Learned estimates of DFT results for known or invented materials (not calculations).

[ML-r2SCAN meta-GGA] Sr3Zn7Sn2Ir5Rh12 (P63mc): reflectivity for light of wavelength 550 nm = 60.6 %